Task: estimate the ML-r2SCAN+rVV10 result for P4/mmm TiAl(001) on P63/mmc BN(0001) (remark: this method failed a lab check).
Answer: work per unit area to separate the interface into two free surfaces 0.95 J/m²

Task: estimate the ML-r2SCAN result for Y2Sc5TiAlN8 (space group P4mm).
Answer: heat of formation -1.91 eV/atom

Q: What does ML-r2SCAN give for Ga4CO8 (space group C2/m) (remark: without LO-TO splitting)?
A: The top zone-centre optical mode is 1314 cm⁻¹.

Q: What does ML-r2SCAN with HSE06's shift give for non-crystalline (CaO)0.71(TiO2)0.29 (remark: a learned potential made the glass; this method failed a lab check)?
A: The estimated optical band gap (Tauc) is 4.73 eV.

Q: What does ML-r2SCAN give for Sr2RuH5 (space group I4mm)?
A: The heat of formation is -0.55 eV/atom.

Task: estimate the ML-r2SCAN result for NaBeN(110) (space group Cmce) (from the bulk band edges).
Answer: VBM depth below vacuum 2.82 eV

Task: estimate the ML-r2SCAN result for CaPd4Al6 (space group P-6m2).
Answer: shear modulus 41.3 GPa

Task: estimate the ML-r2SCAN result for K2TiO3 (space group Pnma) (remark: without LO-TO splitting).
Answer: top zone-centre optical mode 835 cm⁻¹

Task: estimate the ML-r2SCAN+rVV10 result for a-Ga67Sb29P4 (at.%) (remark: a learned potential made the glass).
Answer: modulus of elasticity 58 GPa

Task: estimate the ML-HSE06 result for Zn2GeAs2Se7(1-10) (space group P-1) (from the bulk band edges).
Answer: VBM depth below vacuum 5.97 eV

Q: What does ML-r2SCAN+rVV10 give for Cs2PtC2(10-10) on TlBr(110) (remark: this method failed a lab check)?
A: The work per unit area to separate the interface into two free surfaces is 0.32 J/m².

Task: estimate the ML-r2SCAN result for CuSbTe (space group P-3m1).
Answer: plasma frequency 2.32 eV

Q: What does ML-HSE06 give for Sr15CdIn16O40 (space group P1)?
A: The estimated Eg is 2.50 eV.

Task: estimate the ML-r2SCAN and r2SCAN+rVV10 result for ordered Rb0.5K0.5Cl (space group Cmcm).
Answer: static relative permittivity 4.99

Q: What does ML-r2SCAN give for In and Zr on each other's sites in ZrIn3 (space group Pm-3m) (charge: 0)?
A: The close anti-site pair energy is 1.49 eV.

Task: estimate the ML-r2SCAN+rVV10 result for non-crystalline Bi31Te6Se63 (at.%) (remark: a learned potential made the glass).
Answer: density 6.01 g/cm^3

Task: estimate the ML-HSE06 result for Y2O3(001) (space group Pbcn) (from the bulk band edges).
Answer: VBM depth below vacuum 6.98 eV

Task: estimate the ML-r2SCAN result for BaTiTeO6 (space group P-31c) (300 K).
Answer: kL (no isotope scattering) 4.6 W/(m·K)

Q: What does ML-r2SCAN+rVV10 give for non-crystalline Nb0.93P0.07O0.79N1.14 (remark: a learned potential made the glass)?
A: The modulus of elasticity is 127 GPa.

Task: estimate the ML-r2SCAN+U result for ordered Al0.25Ga0.75NiF5 (space group Immm).
Answer: bulk modulus 97 GPa

Task: estimate the ML-r2SCAN+rVV10 result for K4Li3Ag3 (space group Immm).
Answer: heat of formation 0.04 eV/atom

Task: estimate the ML-r2SCAN result for RbTlO2 (space group I-42d).
Answer: heat of formation -1.10 eV/atom

Task: estimate the ML-r2SCAN result for ordered KIn0.75Ga0.25Se2O8(42-1) (space group C2/m).
Answer: surface energy per unit area 0.39 J/m²

Task: estimate the ML-HSE06+SOC result for the interface of InxAl1−xAs (x = 0.0625) with GaAs1−xSbx (x = 0.25) grown on AlP(001) (remark: this method failed a lab check).
Answer: conduction band discontinuity ΔEc (positive if higher in the second layer) 0.27 eV